Machine-learning estimates for real and hypothetical materials:

cubic BaCaZnIn (F-43m, No. 216) | ML-r2SCAN | estimated band gap 0.00 eV
Ti (P63/mmc), dilute N solute | ML-r2SCAN | enthalpy of dissolution of the solute from its elemental form -1.96 eV
Ru on AlGaN2(10-10) | ML-r2SCAN | energy per unit interface area 3.03 J m-2
monoclinic Ag8MnGa7O16(2 0 -1) surface (C2/m, No. 12) | ML-r2SCAN | surface energy σ 0.84 J m-2
3C-SiC–amorphous Hf0.8Sc0.2O1.38N0.35 interface | ML-r²SCAN with hybrid band edges (remark: a learned potential made the glass; this method failed a lab check) | conduction band step from 3C-SiC to Hf0.8Sc0.2O1.38N0.35 1.96 eV
monoclinic MgBe2Se3 (Cc, No. 9) | ML-r²SCAN+rVV10 | bulk modulus B_0 69 GPa
tetragonal ZrTaPd6 (P4/mmm, No. 123) | ML-r2SCAN | estimated band gap 0.00 eV
glassy Se0.62Ge0.31Si0.07 | ML-r²SCAN with HSE06's shift (remark: a learned potential made the glass; this method failed a lab check) | estimated Tauc gap 1.46 eV
MgPtTe (F-43m), (110) surface | ML-r2SCAN | surface energy σ 0.67 J m-2
glassy Hf0.76Ti0.14Ta0.1Ox | ML-r²SCAN+rVV10 (remark: a learned potential made the glass) | ΔE_f -3.60 eV/atom
cubic Zn (zinc) (Fd-3m, No. 227), (1 0 0)-oriented surface | ML-r2SCAN | surface energy σ 0.72 J m-2
C40 TaGe2 (10-10) contact to cubic InP (100) | ML-r²SCAN+rVV10 with HSE06 band edges (remark: this method failed a lab check) | Schottky barrier height for electrons 0.47 eV
tetragonal WNi9Al2(2 0 1) surface (P4/mmm, No. 123) | ML-r2SCAN | work function 4.96 eV
rhombohedral Ag3YSe3 (R-3, No. 148) | ML-r2SCAN | high-frequency dielectric constant ε_∞ (r2SCAN) 8.4
tetragonal Li2Y5Ca9 (P4/nmm, No. 129), neutral Li vacancy (V_Li), Li-rich | ML-r2SCAN | E_form 0.62 eV
orthorhombic Y2Si8Ni5Ir5 (Fmmm, No. 69) | ML-r2SCAN | formation enthalpy -0.80 eV/atom
triclinic BaSb2F12 (barium hexafluoroantimonate) (P-1, No. 2), substitutional Se on the F site (Se_F) | ML-HSE06 (remark: further charges may be stable) | ε(+1/0) − E_v 3.89 eV
cubic Ca2P2O7 (calcium pyrophosphate) (Fd-3m, No. 227) | ML-r2SCAN | m_e* 0.45 mₑ
tetragonal Ag2CuSnS4(0 0 1) surface (I-42m, No. 121) | ML-r²SCAN+rVV10 | surface energy σ 0.53 J m-2
glassy zirconium boron oxynitride (Zr0.87B0.13O0.613N0.882) | ML-r²SCAN with HSE06's shift (remark: a learned potential made the glass; this method failed a lab check) | estimated Tauc gap 2.93 eV
Zr2AgSi (P4/n) | ML-r2SCAN | estimated band gap 0.00 eV
RuAl(110) on Nb2O5(111) (B-type pentoxide structure) | ML-r²SCAN+rVV10 with HSE06 band edges | Schottky barrier height for electrons 0.55 eV
orthorhombic La3BiO6 (Cmc2_1, No. 36), substitutional Si on the Bi site (Si_Bi) | ML-HSE06 (remark: further charges may be stable) | ε(0/−1) − E_v 2.68 eV
orthorhombic HgV2O6 (mercury(II) metavanadate) (Pbcn, No. 60), (0 1 0)-oriented surface | ML-r²SCAN+rVV10 | ionization potential 8.23 eV